Rough figures, taken from calculations and perturbed at random

approximate r2SCAN predicts that In migration by the interstitial mechanism in WSe2 (P63/mmc) (bulk 2H, charge +1) (remark: r2SCAN's barrier changed by -0.24 eV from the smaller supercell to the larger, so it may not be converged in the cell's size) has an E_m in the (0 0 1) plane of 1.04 eV. approximate r2SCAN predicts that diffusion of interstitial sulfur in LiTaO3 (R3c, No. 161) (rhombohedral, q = -2) (remark: In r2SCAN a form with the displaced host atom further from the guest, or the host further rearranged, lies up to 0.3 eV below the lowest compact form; The lowest form's or the saddle's largest moves, in the smaller cell and then in HSE06, add up to over 0.8 Å, so HSE06's value is less sure) has a migration energy along [1 -1 -1] of 0.53 eV. approximate r2SCAN gives diffusion of interstitial phosphorus in SiC (P63mc, No. 186) (4H, q = -1) an E_m in the (0 0 1) plane of 1.77 eV. approximate r2SCAN predicts that In migration by the vacancy mechanism in Rh (Fm-3m) (fcc, on Rh's site, paired with a vacancy of Rh) has a migration barrier in all three dimensions of 1.68 eV.